Output of a DFT surrogate for materials that may not exist:

1. ordered Zn0.5Cd0.5F2 (space group P4/mmm): ML-r2SCAN high-frequency dielectric constant ε∞ (r2SCAN) 2.5